Machine-learning estimates (not first-principles results):

Calculations on interstitial O in GdBiV5O14(AsO4) (space group C2) (in the growth that favours it most) with ML-r2SCAN with HSE06 band edges (remark: further charges may be stable) yield a midgap formation energy of 2.10 eV.
With ML-HSE06, we obtain for Mo9La8Se3O48 (space group #31) a predicted E_gap of 4.79 eV.
Calculations on glassy SiBON (23.2 at.% Si, 13.1 at.% B, 59.3 at.% O and 4.5 at.% N) with ML-r2SCAN with HSE06's shift (remark: a learned potential made the glass; this method failed a lab check) yield a predicted Tauc-plot optical bandgap of 6.75 eV.
With ML-HSE06 on a learned potential's paths, we obtain for Mg_{i} diffusion in ordered Cd0.2Mg0.8Se (space group #160) (ion charge: 2, path: the easiest) an E_mig of 0.85 eV.
Calculations on Pd12V (space group #130) with ML-r²SCAN yield a bulk modulus B of 182 GPa.
With ML-r2SCAN+rVV10 with HSE06 band edges, we obtain for the Tl(0001)/monolayer BiOCl junction (remark: this method failed a lab check) an n-type SBH of -0.42 eV.
Calculations on the C3H8F5N2NaO2Os(101) surface (space group #2) (from the bulk band edges) with ML-r2SCAN+rVV10 yield an ionisation energy of 5.59 eV.
With ML-r²SCAN, we obtain for a neutral C monovacancy in HfTmC2 (space group #123) (C-rich) a defect formation energy of -0.33 eV.
Calculations on melt-quenched amorphous Ta–Al–B (50 at.% Ta, 18 at.% Al and 32 at.% B) with ML-r²SCAN (remark: a learned potential made the glass) yield a formation energy of -0.25 eV per atom.
Calculations on a-Ti0.8Ga0.2O1.9/GaN with ML-r2SCAN with hybrid band edges (remark: a learned potential made the glass; this method failed a lab check) yield a conduction band lineup (insulator measured from the semiconductor) of 0.80 eV.
With ML-r2SCAN+rVV10 with HSE06 band edges, we obtain for F-43m CdSe(111)A on Fm-3m Rb2SnCl6(111) a valence band lineup (film measured from the substrate) of 2.82 eV.
Calculations on the WSi2(110)/monolayer WSe2 junction with ML-r2SCAN+rVV10 with HSE06 band edges (remark: this method failed a lab check) yield an n-type SBH of 0.63 eV.
Calculations on the In(101)/NaCl(001) (rock salt type) interface with ML-r2SCAN+rVV10 (remark: this method failed a lab check) yield a work of separation (WoS) of 0.26 J/m2.
With ML-HSE06, we obtain for glassy Si–Sb–Te–Se (20 at.% Si, 6 at.% Sb, 10 at.% Te and 64 at.% Se) (remark: a learned potential made the glass) a predicted band gap excluding tail states of 2.25 eV.
With ML-HSE06, we obtain for CdAlH5 (space group P21) a predicted E_gap of 3.59 eV.
With ML-r²SCAN, we obtain for V10Cr4Cu4SnRu (space group P-1) a bulk modulus B of 140 GPa.